ML-DFT-r2SCAN gives cubic MgNbRh2 [Fm-3m] an average volume per atom of 15.3 Å^3/atom.
ML-r²SCAN+rVV10 predicts that trigonal Fr3H2Br [P-3m1] has a valence-band hole effective mass within the ab plane of 1.98 mₑ.
ML-r²SCANh predicts that monoclinic CsLaGdSi2HO5 [P2_1] has a net spin moment of 0.001 μB/atom.
ML-DFT-r2SCAN predicts that tetragonal LiTaO4 [I4_1/amd] has an average volume per atom of 11.9 Å^3/atom.
ML-r²SCAN, against HSE06's band edges predicts that Cl_i in hexagonal aluminium nitride [P6_3mc] has a depth of the defect's deepest level from the nearer band edge of 2.25 eV.
ML-r²SCAN with HSE06 band edges gives Mo on Ta's site in Ta2Pd3Se8 [Pbam] (in the growth that favours it most) (remark: further charges may be stable) a formation energy E_f of the defect with charge +1 for a Fermi level at the top of the valence band of -0.16 eV.
ML-r²SCAN+rVV10 shifted to the HSE06 gap predicts that hexagonal NaRbY2S4 [P-6m2] has an energy at which direct absorption first reaches 1 per micrometre of 3.95 eV.
ML-DFT-r2SCAN gives tetragonal Rb2TlCdF5 [P4/mmm] a hole density-of-states effective mass of 3.56 mₑ.
ML-DFT-HSE06 predicts that the (01-15) surface of Ca3MnO4 [R-3m] (from the bulk band edges) has an E_vac − E_CBM of -0.26 eV.
ML-HSEsol gives monoclinic Hg16Be16Te31O [C2] a theoretical density of 7.15 g/cm³.
ML-DFT-r2SCAN gives orthorhombic Zr4Fe [Cmme] a ρ_0λ product of 15.4 ×10⁻¹⁶ Ω m².
ML-r²SCAN+rVV10 predicts that monoclinic La6Ir2OS3 [C2/m] has a cohesive energy of 6.35 eV per atom.
ML-DFT-r2SCAN predicts that cubic ErAuGe [F-43m] has a largest thin-film piezoelectric coefficient e_31,f of 0.62 C m⁻².
ML-DFT-r2SCAN predicts that monoclinic Sn(TeO3)2 [P2_1/c] has a centre of the most intense infrared absorption band of 608 cm-1.
ML-r²SCAN+rVV10 and r²SCAN predicts that AgScTe2 [I-42d] has a conduction-band Fröhlich electron–phonon coupling constant of 0.72.
ML-DFT-r2SCAN predicts that triclinic Ti2O3(TeO3) [P1] has an electron effective mass m_n* (density of states) of 4.4 mₑ.